Surrogate-model predictions for possibly hypothetical materials (not calculations).

Formula & Symmetry & Theory & Remark & Result \\
\hline
tetragonal Li1 O5 Sc4 & I4/m & ML-r²SCAN & without LO-TO splitting & highest phonon wavenumber at q = 0 (without LO–TO splitting) 542 1/cm \\
SrCaZn2Si2 & P-3m1 & ML-r²SCAN & - & ωp 1.69 eV \\